| Crystal | Space group | Case | Functional | Remark | Result |
|---|---|---|---|---|---|
| LiAlSeS | I212121 | - | ML-r2SCAN | - | estimated VBM–CBM gap 3.73 eV |
| Cu3VTe4 | P-43m | Bi on Te's site, in the growth that favours it most | ML-r²SCAN+rVV10 with HSE06 band edges | further charges may be stable | formation energy ΔEf with the Fermi level at the center of the bandgap 1.15 eV |
| Ba3GeTe4 | Pmn2_1, no. 31 | - | ML-HSE06 | - | optical permittivity ε_opt 6.49 |
| a-Si40Sb37Ge23 | - | - | ML-r²SCAN+rVV10 | a learned potential made the glass | ΔEf 0.20 eV/atom |
| Y3SnC2(20-21) surface | P6_3/mmc, no. 194 | - | ML-r2SCAN | - | surface energy 1.16 J/m² |
| GeWO5 | P21/c | - | ML-r2SCAN | - | estimated VBM–CBM gap 2.56 eV |
| Zr2TiSnO8 | P2, no. 3 | substitutional Dy on the Ti site (Dy_Ti) | ML-HSE06 | further charges may be stable; 4f levels left out | (−/0) CTL above the VBM 0.73 eV |
| SrFe4Pt8 | I4/mmm, no. 139 | - | ML-r2SCAN | - | modulus of elasticity in shear 63 GPa |
| cubic BaO(100) grown on α-Ge3N4(10-10) | - | - | ML-r²SCAN+rVV10 with HSE06 band edges | - | Ev(BaO) - Ev(Ge3N4) 0.14 eV |
| NbRh2Ge | P-4m2, no. 115 | - | ML-r2SCAN | - | intraband plasma frequency 3.96 eV |
| a-Ta2O5-Al2O3-SiO2-Sc2O3 (31.9 mol% SiO2, 23.5 mol% Al2O3 and 6.7 mol% Sc2O3, balance Ta2O5) | - | - | ML-r2SCAN | a learned potential made the glass | formation energy E_f -3.04 eV/atom |
| Ba2Ca2BiSbSe | I4mm, no. 107 | - | ML-HSE06 | - | estimated VBM–CBM gap 1.01 eV |
| monolayer GaSe/ZrN(100) | - | - | ML-r²SCAN+rVV10 with HSE06 band edges | this method failed a lab check | n-type barrier height 0.47 eV |
| Li4BeF6 | P-1, no. 2 | - | ML-PBEsol+U | - | total (electronic + ionic) dielectric constant 6.36 |
| Li3InV2O8 | R3, no. 146 | - | ML-r2SCAN | - | effective mass (holes) 6.7 m₀ |
| Ni3Zr2O7 | I4/mmm, no. 139 | - | ML-r²SCANh | without LO-TO splitting | highest phonon wavenumber at q = 0 (without LO–TO splitting) 743 cm⁻¹ |
| amorphous As35Ge17S48 | - | - | ML-r²SCAN+rVV10 | a learned potential made the glass | density (d) 3.37 g/cm^3 |
| W3Te4 | R-3, no. 148 | neutral missing Te atom (v_Te), under tellurium-rich conditions | ML-r2SCAN | - | defect formation energy 2.35 eV |
| RhCoNi2 | P4/mmm | - | ML-r2SCAN | - | estimated VBM–CBM gap 0.00 eV |
| Si0.03125Ge0.875Sn0.09375/Si0.78125Ge0.21875 on Si(110) | - | - | ML-HSE06 + spin-orbit coupling | this method failed a lab check | Ev(Si0.03125Ge0.875Sn0.09375) - Ev(Si0.78125Ge0.21875) 1.02 eV |
| SrLaPdRhO6 | Pm | - | ML-PBEsol+U | - | total (electronic + ionic) dielectric constant 29.2 |
| TiNi3/Si(001) interface | - | - | ML-r²SCAN with HSE06 band edges | this method failed a lab check | n-type barrier height 0.48 eV |
| ordered Hg0.5Mg0.5O2Hf2N2 | I-4, no. 82 | - | ML-r2SCAN | - | B0 185 GPa |
| MoGaGe | P3_212, no. 153 | - | ML-PBEsol | - | B0 179 GPa |